None of the values below was calculated or measured; each is a machine-learned estimate of what the named method would yield. Some random noise has been added.

Based on ML-estimated HSE06, the binding energy (energy released when two neutral defects form a neutral pair) for As on the O sublattice immediately neighbouring P substituting for O in wurtzite ZnO is estimated at 1.0 eV.
Turning to the 1NN complex of one Zn atom in an interstitial position with Mo substituting for Sn in rutile SnO2, the ML-estimated HSE06 binding energy (neutral pair relative to its separate neutral parts, positive if bound) amounts to about 1.8 eV.
Here the defect-pair binding energy (all species neutral, positive for attraction) for a defect pair in In2O3 with Nb at an interstitial site next to one Br atom in place of a host O atom is given by ML-estimated HSE06 as -1.0 eV.
ML-estimated HSE06 predicts the pair binding energy for a complex of Cl substituting for Te and substitutional N on the Te site at nearest-neighbour separation in ZnTe (remark: all defects neutral) to be 1.8 eV.
The binding energy (drop in energy from two distant neutral defects to one neutral pair) obtained with ML-estimated HSE06 for one Hf atom in an interstitial position adjacent to the Zn monovacancy in wurtzite ZnO is 8.4 eV.
With exchange and correlation described by ML-estimated HSE06, the neutral-pair binding energy (positive when the pair is more stable than its separate neutral parts) for the first-neighbour pair formed by H substituting for Se and substitutional Cl on the Se site in monolayer MoSe2 is 1.2 eV.
For an interstitial W atom and Fe occupying one Sc site side by side in Sc2O3 (Ia-3) (remark: all defects neutral), we find the ML-estimated HSE06 binding energy to be about 2.5 eV.
